Neural-network predictions for materials that may not exist:

CaTiMo(PO4)3 [R3c], at 300 K by ML-r2SCAN+U -> isotopically pure lattice thermal conductivity 1.70 W m-1 K-1
Rb8HfP4 [Fd-3m], at 300 K by ML-r2SCAN+rVV10 -> isotopically pure lattice thermal conductivity 0.72 W m-1 K-1
paracelsian (barium aluminum silicate), temperature: 300 by ML-DFT (r2SCAN) -> r2SCAN-BTE orientationally averaged lattice thermal conductivity at 300 K in the isotopically pure limit 3.5 W m-1 K-1
Sr2MnAs2 [Ibam], at 300 K by ML-r2SCAN+rVV10 -> isotopically pure lattice thermal conductivity 2.84 W m-1 K-1
MnSn2O6 [C2/c], at 300 K by ML-DFT (r2SCAN) -> isotopically pure lattice thermal conductivity 8.1 W m-1 K-1
Nd4TeSe5 [I-4], at 300 K by ML-r2SCAN+rVV10 -> isotopically pure lattice thermal conductivity 1.39 W m-1 K-1
AuAlS2 [R-3m], at 300 K by ML-DFT (r2SCAN) -> isotopically pure lattice thermal conductivity 17.1 W m-1 K-1
Ca6Rh5O15 [R32], temperature: 300 by ML-r2SCAN+rVV10 -> r2SCAN-BTE orientationally averaged lattice thermal conductivity at 300 K in the isotopically pure limit 3.5 W m-1 K-1
La6Sc3Ga2BiO18 [P-1], at 300 K by ML-DFT (r2SCAN) -> isotopically pure lattice thermal conductivity 2.40 W m-1 K-1
La2GaAl2O6N [P6_3mc], temperature: 300 by ML-DFT (r2SCAN) -> r2SCAN-BTE orientationally averaged lattice thermal conductivity at 300 K in the isotopically pure limit 4.8 W m-1 K-1
Hf5Si2Ge3Te8O12 [I4_1/amd], at 300 K by ML-DFT (r2SCAN) -> isotopically pure lattice thermal conductivity 2.72 W m-1 K-1
BiAl3Te6 [P2_1/c] by ML-DFT (r2SCAN) -> r2SCAN-BTE orientationally averaged lattice thermal conductivity at 300 K in the isotopically pure limit 0.70 W m-1 K-1
Cs2KInBi2 [Ibam], temperature: 300 by ML-DFT (r2SCAN) -> r2SCAN-BTE orientationally averaged lattice thermal conductivity at 300 K in the isotopically pure limit 0.56 W m-1 K-1
Ba3Si2O7 [I4/mmm] by ML-DFT (r2SCAN) -> r2SCAN-BTE orientationally averaged lattice thermal conductivity at 300 K in the isotopically pure limit 5.3 W m-1 K-1
Zr3TeO8 [Pca2_1], at 300 K by ML-DFT (r2SCAN) -> isotopically pure lattice thermal conductivity 2.82 W m-1 K-1
ZnGaAsS [R3m], at 300 K by ML-r2SCAN+rVV10 -> isotopically pure lattice thermal conductivity 21.9 W m-1 K-1
Ac2Se2S [R3m], at 300 K by ML-r2SCAN+rVV10 -> isotopically pure lattice thermal conductivity 2.61 W m-1 K-1
BaRaW2F12 [C2/m], at 300 K by ML-r2SCAN+U -> isotopically pure lattice thermal conductivity 0.90 W m-1 K-1
HgGe2S4 [I4/m], temperature: 300 by ML-DFT (r2SCAN) -> r2SCAN-BTE orientationally averaged lattice thermal conductivity at 300 K in the isotopically pure limit 1.45 W m-1 K-1
LuScO2Te [P21/m], at 300 K by ML-DFT (r2SCAN) -> isotopically pure lattice thermal conductivity 6.0 W m-1 K-1
FrAgMgS2 [Cmme], at 300 K by ML-r2SCAN+rVV10 -> isotopically pure lattice thermal conductivity 1.05 W m-1 K-1
Zn3Mn2Si4O14 [C2/c], at 300 K by ML-DFT (r2SCAN) -> isotopically pure lattice thermal conductivity 3.6 W m-1 K-1
CaAl5In3TeP8 [P1], at 300 K by ML-DFT (r2SCAN) -> isotopically pure lattice thermal conductivity 7.2 W m-1 K-1
Cd2ZnAs6 [F222], temperature: 300 by ML-r2SCAN+rVV10 -> r2SCAN-BTE orientationally averaged lattice thermal conductivity at 300 K in the isotopically pure limit 2.46 W m-1 K-1